Machine-learning estimates, not calculations

[ML-HSE06] monoclinic ZrO2 (space group P21/c), Ta on Zr's site next to interstitial K (remark: shallow levels aren't counted): transition level above valence band (+2/+1) = 4.35 eV
[ML-estimated HSE06] monoclinic hafnium dioxide, Na atom occupying a Hf lattice site neighboring a Si atom occupying a Hf lattice site: binding energy (positive if they attract) (Na_Hf(-3) + Si_Hf(-1) → Na_Hf–Si_Hf(-4)) = 0.22 eV
[ML-HSE06] cubic indium sesquioxide, C atom occupying an O lattice site neighboring a Na atom occupying an In lattice site: binding energy (positive if they attract) (C_O(+6) + Na_In(-2) → C_O–Na_In(+4)) = 4.84 eV
[ML-r2SCAN] rock-salt tantalum monocarbide (space group Fm-3m), diffusion of Ta-site vanadium via Ta vacancies: migration barrier = 4.8 eV
[ML-estimated HSE06] theta-aluminium oxide, Sc atom occupying an Al lattice site neighboring a Si atom occupying an Al lattice site: binding energy (positive if they attract) (Sc_Al(0) + Si_Al(+1) → Sc_Al–Si_Al(+1)) = 0.08 eV
[ML-predicted HSE06] germanium, diffusion of Ge-site O via Ge vacancies, -2 charge state: migration barrier = 1.73 eV
[ML-estimated HSE06] elemental silicon, C at an interstitial site neighboring interstitial Si: binding energy (positive if they attract) (Fermi level at the conduction band's bottom) = 3.09 eV
[estimated HSE06] cubic yttrium(III) oxide (space group Ia-3), Hf atom occupying an Y lattice site neighboring a Nb atom occupying an Y lattice site (remark: shallow levels aren't counted): transition level above valence band (+1/0) = 5.09 eV
[ML-predicted HSE06] gallium(III) nitride, Ag atom occupying a Ga lattice site neighboring a Mg atom occupying a Ga lattice site: binding energy (positive if they attract) (Ag_Ga(+1) + Mg_Ga(-1) → Ag_Ga–Mg_Ga(0)) = 0.56 eV
[ML-HSE06] Cu2O (space group Pn-3m), Sb migration by the interstitial mechanism, cuprite, charge +3: migration barrier = 0.98 eV
[surrogate HSE06] CaF2 (space group Fm-3m), Be on Ca's site next to interstitial Li (remark: shallow levels aren't counted): transition level above valence band (+2/+1) = 0.85 eV
[ML-HSE06] zinc-blende ZnSe (space group F-43m), Mg on Zn's site next to Sc on Zn's site: binding energy (positive if they attract) (Fermi level at the conduction band's bottom) = 0.06 eV
[ML-HSE06] 4H-carborundum (space group P63mc), O atom occupying a Si lattice site neighboring a Sb atom occupying a C lattice site (remark: shallow levels aren't counted): transition level above valence band (+1/0) = 2.22 eV
[ML-predicted HSE06] α-quartz germanium oxide, In atom occupying a Ge lattice site neighboring a S atom occupying an O lattice site: binding energy (positive if they attract) (between neutral defects) = 1.82 eV
[ML-estimated r2SCAN] GaSb (space group F-43m), Ti migration by the vacancy mechanism, zinc-blende, on Ga's site, paired with a vacancy of Ga, charge -2: migration barrier = 1.75 eV
[ML-predicted r2SCAN] bixbyite scandium(III) oxide (space group Ia-3), N interstitial migration, -1 charge state: migration barrier = 1.55 eV
[surrogate HSE06] α-stannous oxide (space group P4/nmm), Ag atom occupying a Sn lattice site neighboring a Nb atom occupying a Sn lattice site: binding energy (positive if they attract) (between neutral defects) = 0.83 eV
[ML-predicted r2SCAN] elemental silver, diffusion of Ag-site In via Ag vacancies: migration barrier = 0.68 eV
[ML-estimated r2SCAN] aluminium nitride, diffusion of Al-site As via Al vacancies, -1 charge state: migration barrier = 2.85 eV
[surrogate HSE06] rutile SnO2 (space group P42/mnm), W on Sn's site next to interstitial Na (remark: shallow levels aren't counted): transition level above valence band (+3/+2) = 1.9 eV
[ML-predicted HSE06] disilicon dinitride oxide (space group Cmc21), Ca atom occupying a Si lattice site neighboring H at an interstitial site: binding energy (positive if they attract) (Fermi level at the valence band's top) = 0.91 eV
[ML-estimated HSE06] β-gallia, S atom occupying an O lattice site neighboring N at an interstitial site: binding energy (positive if they attract) (S_O(0) + N_i(-1) → S_O–N_i(-1)) = 0.03 eV
[ML-predicted r2SCAN] titanium mononitride, diffusion of N-site Li via N vacancies: migration barrier = 3.32 eV
[ML-HSE06] cubic diamond (carbon), substitutional N neighboring substitutional Si (remark: shallow levels aren't counted): transition level above valence band (+1/0) = 3.58 eV